formula	space group	case	method	remark	result
strontium selenide	Fm3̄m, No. 225	Sr-site vacancy, in the growth limit that most favours this defect	ML-r2SCAN+rVV10 with HSE06 band edges	further charges may be stable	ΔHf (EF = E_VBM + Eg/2) 1.2 eV
CsN₃O₄S₂	P2₁/c, No. 14	O self-interstitial, in the growth limit that most favours this defect	ML-r2SCAN with HSE06 band edges	further charges may be stable	ΔHf (EF = E_VBM + Eg/2) 1.6 eV
barium iridium hydride BaIrH₅	Pna2₁, No. 33	K at the Ba position, in the growth limit that most favours this defect	ML-r2SCAN with HSE06 band edges	further charges may be stable	ΔHf (EF = E_VBM + Eg/2) 0.6 eV
ZnAl2GeN4	I-42m	interstitial Fe	an ML model of the study of a defect (r2SCAN, against HSE06's band edges)	further charges may be stable	defect formation energy at mid-gap under the most favorable growth conditions 5.5 eV
P₂S₄SiZn	I4̄2m, No. 121	S-site vacancy, in the growth limit that most favours this defect	ML-r2SCAN with HSE06 band edges	further charges may be stable	ΔHf (EF = E_VBM + Eg/2) 1.7 eV
tetrabasic lead sulfate (4BS)	-	O self-interstitial, in the growth limit that most favours this defect	ML-r2SCAN with HSE06 band edges	further charges may be stable	ΔHf (EF = E_VBM + Eg/2) 1.1 eV
As₂BeSeTe₂Zn₅	P1̄, No. 2	Ir at the Zn position, in the growth limit that most favours this defect	ML-r2SCAN+rVV10 with HSE06 band edges	further charges may be stable	ΔHf (EF = E_VBM + Eg/2) 2.4 eV
Ba₂GeS₁₀Sb₄	P4₂/mbc, No. 135	K at the Ba position, in the growth limit that most favours this defect	ML-r2SCAN+rVV10 with HSE06 band edges	further charges may be stable	ΔHf (EF = E_VBM + Eg/2) 0.0 eV
BaZnF4	Cmc21	K on Ba's site, in the growth that favours it most	ML-r2SCAN with HSE06 band edges	further charges may be stable	ΔHf (EF = E_VBM + Eg/2) -1.4 eV
Pb4ZrHf3O12	I4mm	Cr on Zr's site, in the growth that favours it most	ML-r2SCAN with HSE06 band edges	further charges may be stable	ΔHf (EF = E_VBM + Eg/2) 0.0 eV
Ca₄SSe₃	P2/c, No. 13	S on the Se site, in the growth limit that most favours this defect	ML-r2SCAN+rVV10 with HSE06 band edges	further charges may be stable	ΔHf (EF = E_VBM + Eg/2) 0.0 eV
magnesium metagermanate	Pbca, No. 61	C interstitial	an ML model of the study of a defect (r2SCAN, against HSE06's band edges)	further charges may be stable	defect formation energy at mid-gap under the most favorable growth conditions 3.9 eV
Cd₄S₂SeTe	I4̄2m, No. 121	Co at the Cd position, in the growth limit that most favours this defect	ML-r2SCAN+rVV10 with HSE06 band edges	further charges may be stable	ΔHf (EF = E_VBM + Eg/2) 0.3 eV
Li3GeTeSe2	P21/c	As on Se's site, in the growth that favours it most	ML-r2SCAN with HSE06 band edges	further charges may be stable	ΔHf (EF = E_VBM + Eg/2) 1.1 eV
As₃Cu₆I₃P₂Se₁₃	I4̄2m, No. 121	As on the Cu site, in the growth limit that most favours this defect	ML-r2SCAN with HSE06 band edges	further charges may be stable	ΔHf (EF = E_VBM + Eg/2) 1.5 eV
aluminum magnesium sulfide Al₂MgS₄	C2/m, No. 12	Sn at the Al position	an ML model of the study of a defect (r2SCAN+rVV10, against HSE06's band edges, with one trapped carrier's self-interaction removed)	further charges may be stable	defect formation energy at mid-gap under the most favorable growth conditions 0.7 eV
LaCuS2	P21/c	interstitial H, in the growth that favours it most	ML-r2SCAN with HSE06 band edges	further charges may be stable	ΔHf (EF = E_VBM + Eg/2) 1.7 eV
GeMg₂P₄Sn	I4̄, No. 82	Ga at the Sn position	an ML model of the study of a defect (r2SCAN, against HSE06's band edges)	further charges may be stable	defect formation energy at mid-gap under the most favorable growth conditions 0.4 eV
yttrium scandium selenide YSc₃Se₆	P4/m, No. 83	Se-site vacancy, in the growth limit that most favours this defect	ML-r2SCAN with HSE06 band edges	further charges may be stable	ΔHf (EF = E_VBM + Eg/2) 0.6 eV
BiLi₂S₄Sb	C2, No. 5	Se at the Sb position	an ML model of the study of a defect (r2SCAN+rVV10, against HSE06's band edges)	further charges may be stable	defect formation energy at mid-gap under the most favorable growth conditions 1.0 eV
H₃₂Pb₉Se₂	C2, No. 5	Pt at the Pb position	an ML model of the study of a defect (r2SCAN+rVV10, against HSE06's band edges)	further charges may be stable	defect formation energy at mid-gap under the most favorable growth conditions 2.1 eV
Mg2P2O7	C2/m	interstitial Li, in the growth that favours it most	ML-r2SCAN with HSE06 band edges	further charges may be stable	ΔHf (EF = E_VBM + Eg/2) 1.2 eV
rhodium silicide	P2₁3, No. 198	vanadium at the Si position, in the growth limit that most favours this defect	ML-r2SCAN with HSE06 band edges	further charges may be stable	ΔHf (EF = E_VBM + Eg/2) 1.6 eV
AlCuGeS₄	I4̄, No. 82	P at the S position, in the growth limit that most favours this defect	ML-r2SCAN with HSE06 band edges	further charges may be stable	ΔHf (EF = E_VBM + Eg/2) 1.4 eV
gallium lutetium oxide Ga₄Lu₂O₉	P3̄c1, No. 165	B interstitial	an ML model of the study of a defect (r2SCAN, against HSE06's band edges)	further charges may be stable	defect formation energy at mid-gap under the most favorable growth conditions 0.4 eV
Al₂GeSe₆Zn	Pna2₁, No. 33	F at the Se position, in the growth limit that most favours this defect	ML-r2SCAN+rVV10 with HSE06 band edges	further charges may be stable	ΔHf (EF = E_VBM + Eg/2) 1.5 eV
ScGa7N8	Cm	Mg on Ga's site, in the growth that favours it most	ML-r2SCAN with HSE06 band edges	further charges may be stable	ΔHf (EF = E_VBM + Eg/2) 0.7 eV
silver zinc aluminum telluride AgZnAlTe₃	Cm, No. 8	H interstitial	an ML model of the study of a defect (r2SCAN+rVV10, against HSE06's band edges)	further charges may be stable	defect formation energy at mid-gap under the most favorable growth conditions 1.4 eV
potassium platinum sulfide K₂Pt₃S₄	Fmmm, No. 69	N at the S position	an ML model of the study of a defect (r2SCAN, against HSE06's band edges)	further charges may be stable	defect formation energy at mid-gap under the most favorable growth conditions 2.7 eV
yttrium lanthanum nitride Y₅LaN₆	C2/m, No. 12	La on the Y site, in the growth limit that most favours this defect	ML-r2SCAN with HSE06 band edges	further charges may be stable	ΔHf (EF = E_VBM + Eg/2) 0.3 eV
cadmium aluminum tin arsenide CdAl₂SnAs₄	I4̄2m, No. 121	Mn at the Al position	an ML model of the study of a defect (r2SCAN+rVV10, against HSE06's band edges)	further charges may be stable	defect formation energy at mid-gap under the most favorable growth conditions 0.4 eV